Surrogate-model predictions

ML-estimated HSE06 gives a nearest-neighbor Hᵢ–Liᵢ pair in m-HfO₂ a binding energy (Hᵢ⁻ + Liᵢ⁺ -> (Hᵢ-Liᵢ)⁰, > 0 is attractive) of 0.6 eV.